Crystal  Symmetry  Case  Functional  Remark  (+1/0) level relative to the valence band maximum [eV]
Cd2GeP4  Pnma  P-site Se (Se_P)  ML-r²SCAN with HSE06 band edges  further charges may be stable  1.21